Estimated by a model fitted to DFT

## Pmn2₁ Cu₂CdSiS₄ (110) with an Im3̄m W (100) overlayer
ML-estimated r2SCAN+rVV10 results
remark: this method failed a lab check: work of separation
work of separation: 2.6 J/m²